Task: estimate the ML-r²SCAN+rVV10 with HSE06 band edges result for a Pd(111)/Na₂Te(111) Schottky contact (remark: this method failed a lab check).
Answer: Schottky barrier Φn 0.54 eV

Q: What does ML-r²SCAN+rVV10 with HSE06 band edges give for a TiW(110) [bcc (110)]/cubic GeTe(111) Schottky contact (remark: this method failed a lab check)?
A: The Schottky barrier Φn is 0.13 eV.